Estimated by a model fitted to DFT

We ran ML-predicted r²SCAN+rVV10 on NiGe(011) on top of Hf₂Te(100) and found that its work of separation is 1.9 J/m².
When In(110) on top of monoclinic BiVO₄(010) is calculated with ML-predicted r²SCAN+rVV10 (remark: this method failed a lab check: work of separation), the work of separation is 0.6 J/m².
When P4/mmm CoPt(100) on R-3 CaPtF6(01-12) is calculated with ML-predicted r²SCAN+rVV10 (remark: this method failed a lab check: work of separation), the work of separation is 1.5 J/m².
When Pnma Pt2Ge3(201) on Pn-3m SiC2N4(100) is calculated with ML-predicted r²SCAN+rVV10 (remark: this method failed a lab check: work of separation), the work of separation is 0.8 J/m².
When Y₂BiO₂(103) on top of MgAu(100) is calculated with ML-predicted r²SCAN+rVV10, the work of separation is 1.4 J/m².
When V(110) on top of Zr₂Ni(211) is calculated with ML-predicted r²SCAN+rVV10, the work of separation is 4.1 J/m².
We ran ML-predicted r²SCAN+rVV10 on ZrSi(010) on top of ZrB₁₂(111) and found that its work of separation is 3.9 J/m².
We ran ML-predicted r²SCAN+rVV10 on Au(100) on top of Co₂Si(101) and found that its work of separation is 3.1 J/m².
We ran ML-predicted r²SCAN+rVV10 on VFeSb(100) on top of NdS₂(100) and found that its work of separation is 2 J/m².
When Ag(001) on NbC(110) (rock salt structure) is calculated with ML-predicted r²SCAN+rVV10 (remark: this method has passed no lab check, and failed one on pairs that react), the work of separation is 2.4 J/m².
When BaCu₄S₃(010) on top of BaO(100) is calculated with ML-predicted r²SCAN+rVV10, the work of separation is 0.8 J/m².
We ran ML-predicted r²SCAN+rVV10 on K(110) on top of Cu₃Al(100) and found that its work of separation is 1.1 J/m².
When Nb₂O₅(100) covered by CuPd(110) is calculated with ML-predicted r²SCAN+rVV10 (remark: this method failed a lab check: a work of adhesion's change between two substrates), the work of separation is 1.1 J/m².
We ran ML-predicted r²SCAN+rVV10 on GaSb(100) on top of ZnIn₂Te₄(001) and found that its work of separation is 0.8 J/m².
We ran ML-predicted r²SCAN+rVV10 on NbAs(103) on top of Cu(100) and found that its work of separation is 2.4 J/m².
We ran ML-predicted r²SCAN+rVV10 on CuSe₂(001) on top of ZrS₂(0001) (remark: this method failed a lab check: work of separation) and found that its work of separation is 0.3 J/m².
When Fm-3m Au(110) on Fm-3m Na2Se(110) is calculated with ML-predicted r²SCAN+rVV10 (remark: this method failed a lab check: work of separation), the work of separation is 1 J/m².
We ran ML-predicted r²SCAN+rVV10 on TaRuSb(110) on top of Na₂PtO₂(001) and found that its work of separation is 1.3 J/m².
We ran ML-predicted r²SCAN+rVV10 on NbB₂(0001) on top of CaCd₂Sb₂(0001) (remark: this method failed a lab check: work of separation) and found that its work of separation is 2.5 J/m².
We ran ML-predicted r²SCAN+rVV10 on Nb₃B₂(100) on top of HfTe₂(0001) and found that its work of separation is 1.5 J/m².
We ran ML-predicted r²SCAN+rVV10 on RuAl(100) on top of β-Co(110) and found that its work of separation is 4.3 J/m².
We ran ML-predicted r²SCAN+rVV10 on CaZnF₄(101) on top of ZnCN₂(110) and found that its work of separation is 1 J/m².
We ran ML-predicted r²SCAN+rVV10 on Y₃Ge₅(011) on top of NbRh₃(100) and found that its work of separation is 4.2 J/m².
We ran ML-predicted r²SCAN+rVV10 on V₂B₃(111) on top of AuBr(001) (remark: this method failed a lab check: work of separation) and found that its work of separation is 0.6 J/m².